Surrogate-model predictions

When cubic BaMoO3 (100) on a cubic Ti3AlN (110) substrate is calculated with estimated r2SCAN+rVV10, the W_sep is 4.39 J/m2.
We ran estimated r2SCAN+rVV10 on orthorhombic Ta5B6 (010) on a cubic MgCu2 (100) substrate and found that its W_sep is 3.95 J/m2.
When cubic Ti2C (100) on a cubic ZnRh2O4 (100) substrate is calculated with estimated r2SCAN+rVV10 (remark: this method failed a lab check: work of separation), the W_sep is 6.46 J/m2.
We ran estimated r2SCAN+rVV10 on the Li (110)/rhombohedral perovskite-type LaAlO3 (10−14) interface (remark: this method failed a lab check: a work of adhesion's change between two substrates) and found that its W_sep is 1.34 J/m2.
We ran estimated r2SCAN+rVV10 on cubic TbHg (110) on a cubic ZrW2 (110) substrate and found that its W_sep is 3.41 J/m2.
When cubic NdSe (100) on a hexagonal WC (10-10) substrate is calculated with estimated r2SCAN+rVV10, the W_sep is 2.79 J/m2.
When cubic GaAs (100) on a tetragonal Ba2OTe (001) substrate is calculated with estimated r2SCAN+rVV10, the W_sep is 0.51 J/m2.
We ran estimated r2SCAN+rVV10 on cubic RbCl (100) on a hexagonal ZnO (0001)A substrate and found that its W_sep is 0.6 J/m2.